{"compound": "CsCuZrSe2S", "space_group": "Cmcm, orthorhombic", "method": "ML-r2SCAN", "hole effective mass [m_0]": 0.51}
{"compound": "potassium lithium titanium selenide (KLiTiSe3)", "space_group": "C2/c, monoclinic", "method": "ML-r2SCAN", "hole effective mass [m_0]": 0.67}
{"compound": "Cs2ScAsSe4", "space_group": "P2/m", "method": "ML-r2SCAN", "hole effective mass [m_0]": 0.86}
{"compound": "cesium thallium magnesium bromide (CsTlMgBr6)", "space_group": "P312, trigonal", "method": "ML-r2SCAN+rVV10", "hole effective mass [m_0]": 6.9}
{"compound": "ScSBr", "space_group": "P2_1/c, monoclinic", "method": "ML-r2SCAN+rVV10", "hole effective mass [m_0]": 0.94}
{"compound": "Ca3Mn3Zn3Fe2F23", "space_group": "P-31c, trigonal", "method": "ML-r2SCAN+U", "hole effective mass [m_0]": 36}
{"compound": "C32H22Ca2N6O14", "space_group": "P21/c", "method": "ML-r2SCAN+rVV10", "hole effective mass [m_0]": 11.3}
{"compound": "cesium chromium hydride (Cs2CrH5)", "space_group": "P4/mmm, tetragonal", "method": "ML-r2SCAN", "hole effective mass [m_0]": 14.9}
{"compound": "tin magnesium oxide (Sn2MgO5)", "space_group": "Cmcm, orthorhombic", "method": "ML-r2SCAN", "hole effective mass [m_0]": 1.99}
{"compound": "K16PrU7I8Br40", "space_group": "P-1, triclinic", "method": "ML-r2SCAN+U", "hole effective mass [m_0]": 27.2}
{"compound": "rubidium arsenide (Rb3As)", "space_group": "Fm-3m, cubic", "method": "ML-r2SCAN", "hole effective mass [m_0]": 1.96}
{"compound": "Tm4VSb3O16", "space_group": "P-43m, cubic", "method": "ML-r2SCAN+rVV10, averaged at 300 K", "avg. mh* [m_0]": 4.5}
{"compound": "Li4CoTeO6", "space_group": "C2, monoclinic", "method": "ML-r2SCAN+U", "hole effective mass [m_0]": 8.4}
{"compound": "Be2ZnCu2Br4Cl2F2", "space_group": "Cc", "method": "ML-r2SCAN+rVV10", "hole effective mass [m_0]": 8.6}
{"compound": "Ba2Hg(BO3)2", "space_group": "Pnnm", "method": "ML-r2SCAN", "hole effective mass [m_0]": 2.38}
{"compound": "strontium cadmium titanium selenide (Sr2CdTiSe5)", "space_group": "Cmc2_1, orthorhombic", "method": "ML-r2SCAN+rVV10", "hole effective mass [m_0]": 1.00}